Learned estimates of DFT results for materials that may not exist.

[ML-r2SCAN+U+rVV10] RbCu2MnCl8 (P-1): m*h,∥c = 5.0 m0
[ML-r²SCAN] orthorhombic Ca3 Ge1 Te4 (Pnma): m*h,∥c = 1.43 m0
[ML-r2SCAN+rVV10] monoclinic H2 Rb2 Te1 (C2/c): m*h,∥c = 5.5 m0
[ML-r²SCAN] orthorhombic calcium yttrium oxide CaY2O4 (Cmcm): m*h,∥c = 1.25 m0
[ML-r²SCAN] rhombohedral Ag1 B5 Bi3 Np6 O22 (R3): m*h,∥c = 22.5 m0
[ML-r2SCAN+rVV10] orthorhombic barium magnesium manganese telluride BaMg2MnTe4 (Cmcm): m*h,∥c = 0.59 m0
[ML-r²SCAN] BaSr3Sn2F16 (P-6m2): m*h,∥c = 10.5 m0
[ML-r²SCAN] orthorhombic magnesium yttrium oxide MgY2O4 (Imma): m*h,∥c = 2.37 m0